the orthorhombic BiInMg(102) surface (Pnma) was studied in ML-r2SCAN+rVV10, where its vacuum work function equals 3.96 eV.
orthorhombic GaLiRb2As2 (Ibam) was studied in ML-r2SCAN+rVV10, where its predicted bandgap energy equals 1.40 eV.